- TcNbTi$_{6}$O$_{2}$ (#191), (0001) slab: ML-r²SCAN WF 4.1 eV